Estimates for ideal, clean interfaces

ML-estimated r²SCAN+rVV10 predicts that zinc-blende zinc telluride (110) deposited on hexagonal beryllium oxide (10-10) has a work of separation of 0.5 J/m².